Surrogate-model predictions

crystal, space group, system, method, remark, result
baddeleyite-type HfO2, -, complex of a sulfur dopant on an oxygen site and a beryllium interstitial, ML-HSE06, -, E_bind for neutral pair from neutral constituents (> 0 is attractive) 0.45 eV
2H-AlN, -, complex of a lanthanum dopant on an aluminum site and an oxygen dopant on a nitrogen site, ML-HSE06, -, E_bind for neutral pair from neutral constituents (> 0 is attractive) 1.12 eV
ZrSiO4, I41/amd, Re on Zr's site next to interstitial Si, ML-estimated HSE06, -, E_bind for (Re(Zr)–Si(i))^{2-} formed from Re(Zr)^{-} + Si(i)^{-} (> 0 is attractive) 3 eV
α-quartz SiO2, P3221, complex of a boron dopant on a silicon site and an iodine dopant on an oxygen site, ML-HSE06, shallow levels aren't counted, acceptor ionization energy (-/0) 7.47 eV
corundum (Al2O3), -, complex of a cadmium dopant on an aluminum site and a fluorine dopant on an oxygen site, ML-HSE06, shallow levels aren't counted, (+/2+) CTL above the VBM 0.04 eV
wurtzite GaN, P63mc, complex of a sulfur dopant on a nitrogen site and a tellurium dopant on a nitrogen site, ML-estimated HSE06, -, E_bind for (S(N)–Te(N))^{2+} formed from S(N)^{+} + Te(N)^{+} (> 0 is attractive) -0.39 eV
GeO2, P42/mnm, "interstitial molybdenum diffusion, rutile, q = +1", ML-predicted r²SCAN, -, migration barrier 1.48 eV
beta-Ga2O3, -, complex of a lithium dopant on a gallium site and a lutetium dopant on a gallium site, ML-estimated HSE06, -, E_bind for (Li(Ga)–Lu(Ga))^{-} formed from Li(Ga)^{-} + Lu(Ga)^{0} (> 0 is attractive) 0.3 eV
diamond (C), -, complex of substitutional zinc and a lithium interstitial, ML-estimated HSE06, shallow levels aren't counted, acceptor ionization energy (-/0) 1.76 eV
β-Si3N4, -, complex of a carbon dopant on a nitrogen site and a magnesium dopant on a silicon site, ML-HSE06, shallow levels aren't counted, (+/2+) CTL above the VBM 0.76 eV
3C-SiC, -, complex of a beryllium dopant on a silicon site and a bismuth dopant on a carbon site, ML-predicted HSE06, -, E_bind for neutral pair from neutral constituents (> 0 is attractive) 4.45 eV
diamond-cubic Ge, -, complex of substitutional nitrogen and a nickel interstitial, ML-predicted HSE06, -, "E_bind for n-type limit, E_F = E_c (> 0 is attractive) 0.79 eV"
h-BN, P63/mmc, Nb on B's site next to interstitial O, estimated HSE06, -, E_bind for (Nb(B)–O(i))^{+} formed from Nb(B)^{+} + O(i)^{0} (> 0 is attractive) 2.43 eV
In2O3, Ia-3, "Ag migration by the interstitial mechanism, bixbyite, charge +2", ML-estimated r²SCAN, -, migration barrier 0.88 eV
rutile TiO2, P42/mnm, C on O's site next to interstitial Cl, surrogate HSE06, shallow levels aren't counted, (3+/4+) CTL above the VBM 2.43 eV
sinoite (Si2N2O), -, complex of an arsenic dopant on a silicon site and a tungsten dopant on a silicon site, ML-estimated HSE06, -, E_bind for (As(Si)–W(Si))^{2-} formed from As(Si)^{-} + W(Si)^{-} (> 0 is attractive) 0.05 eV
diamond cubic Si, Fd-3m, complex of substitutional iodine and a vanadium interstitial, ML-HSE06, shallow levels aren't counted, (+/2+) CTL above the VBM 0.53 eV
monoclinic ZrO2, -, complex of a gallium dopant on a zirconium site and a molybdenum dopant on a zirconium site, ML-estimated HSE06, -, E_bind for neutral pair from neutral constituents (> 0 is attractive) 2.87 eV
ZnGaInO4, P2/m, "complex of a hafnium dopant on an indium site and a phosphorus dopant on an indium site, atomically ordered alloy", ML-HSE06, -, E_bind for E_F = E_v + E_g/2 (> 0 is attractive) -0.17 eV
alpha-SnO, P4/nmm, Re on Sn's site next to Ti on Sn's site, ML-predicted HSE06, -, "E_bind for p-type limit, E_F = E_v (> 0 is attractive) 0.01 eV"